Machine-learning estimates, not calculations

[surrogate r²SCAN+rVV10] film of PdSi(011) (Pnma) on Th3N4(0001) (R-3m) (remark: this method failed a lab check: work of separation): W_sep = 2 J/m²
[surrogate r²SCAN+rVV10] film of CaAg(010) (Cmcm) on BaZnF4(010) (Cmc21) (remark: this method failed a lab check: work of separation): W_sep = 0.6 J/m²
[surrogate r²SCAN+rVV10] I4/mmm Ca4P2O(001) on Pmn21 Te2SO7(010): W_sep = 0.3 J/m²
[surrogate r²SCAN+rVV10] film of TaN(11-20) (P-62m) on Al4CO4(010) (Cmc21) (remark: this method failed a lab check: work of separation): W_sep = 1.3 J/m²
[surrogate r²SCAN+rVV10] film of Co2FeGa(100) (Fm-3m) on Al4C3(0001) (R-3m) (remark: this method failed a lab check: work of separation): W_sep = 2.6 J/m²
[surrogate r²SCAN+rVV10] film of Zr9S2(001) (I41/amd) on Ca2Sn(100) (Pnma) (remark: this method failed a lab check: work of separation): W_sep = 2 J/m²
[surrogate r²SCAN+rVV10] film of PtSe2(0001) (P-3m1) on Ba3SnO(111) (Pm-3m): W_sep = 1.4 J/m²
[surrogate r²SCAN+rVV10] film of IrO2(100) (P42/mnm) on LuNiSb(110) (F-43m) (remark: this method failed a lab check: work of separation): W_sep = 3.7 J/m²
[surrogate r²SCAN+rVV10] I41/amd Sn(100) on P-31m CdAs2O6(10-11) (remark: this method failed a lab check: work of separation): W_sep = 0.8 J/m²
[surrogate r²SCAN+rVV10] film of K2PtS2(011) (Immm) on Li2Se(110) (Fm-3m): W_sep = 0.3 J/m²
[surrogate r²SCAN+rVV10] Rh(001) on BiOCl(001) (matlockite structure) (remark: this method failed a lab check: a work of adhesion's change between two substrates): W_sep = 0.8 J/m²
[surrogate r²SCAN+rVV10] film of ZrC(100) (Fm-3m) on V3Sn(100) (Pm-3n): W_sep = 3.5 J/m²
[surrogate r²SCAN+rVV10] film of Bi(0001) (R-3m) on Ni3B(010) (Pnma): W_sep = 2.1 J/m²
[surrogate r²SCAN+rVV10] film of Ir(110) (Fm-3m) on NdMg2(111) (Fd-3m): W_sep = 4.5 J/m²
[surrogate r²SCAN+rVV10] P63/mmc Zr(0001) on P4/mbm Ta3B2(110): W_sep = 5.3 J/m²
[surrogate r²SCAN+rVV10] film of LaPb3(100) (Pm-3m) on MoO2(100) (P42/mnm): W_sep = 1.8 J/m²
[surrogate r²SCAN+rVV10] film of Ti2GaC(10-10) (P63/mmc) on Bi(01-12) (R-3m): W_sep = 1.4 J/m²
[surrogate r²SCAN+rVV10] Pm-3m ScAl3(110) on Fm-3m Ir(110): W_sep = 5.2 J/m²
[surrogate r²SCAN+rVV10] film of Na4OI2(001) (I4/mmm) on Er2O2Se(0001) (P-3m1): W_sep = 0.3 J/m²
[surrogate r²SCAN+rVV10] Pm-3m TiRu(110) on P63/mmc NbSe2(0001): W_sep = 2.6 J/m²
[surrogate r²SCAN+rVV10] I4/mcm Ta2B(001) on P63/mmc WS2(0001) (remark: this method failed a lab check: work of separation): W_sep = 1.4 J/m²
[surrogate r²SCAN+rVV10] film of KBr(110) (Fm-3m) on SnTe(110) (Fm-3m): W_sep = 0.4 J/m²
[surrogate r²SCAN+rVV10] film of Cu(111) (Fm-3m) on Hf2N2S(0001) (P-3m1) (remark: this method failed a lab check: work of separation): W_sep = 1.7 J/m²
[surrogate r²SCAN+rVV10] film of ZrTe3(001) (P21/m) on BaCu4S3(011) (Cmcm) (remark: this method failed a lab check: work of separation): W_sep = 0.5 J/m²
[surrogate r²SCAN+rVV10] film of Mo(110) (Im-3m) on NbTe4(111) (P4/mcc): W_sep = 2.6 J/m²
[surrogate r²SCAN+rVV10] film of TiN(100) (Fm-3m) on CuMnAs(001) (P4/nmm): W_sep = 2 J/m²
[surrogate r²SCAN+rVV10] I4/mmm Bi2O2Se(103) on P4/nmm CaHI(001): W_sep = 0.3 J/m²
[surrogate r²SCAN+rVV10] P63/mmc Ti2InN(0001) on P6/mmm CoSn(10-10): W_sep = 4.3 J/m²
[surrogate r²SCAN+rVV10] P6/mmm YSi2(10-11) on Pm-3m TmTl(110): W_sep = 1.8 J/m²
[surrogate r²SCAN+rVV10] film of TiAl3(112) (I4/mmm) on KF(100) (Fm-3m) (remark: this method failed a lab check: work of separation): W_sep = 0.5 J/m²
[surrogate r²SCAN+rVV10] film of RuB2(110) (Pmmn) on CoSn2(100) (I4/mcm): W_sep = 1.8 J/m²
[surrogate r²SCAN+rVV10] R-3c ScBO3(10-14) on I-42d SiO2(100): W_sep = 2.3 J/m²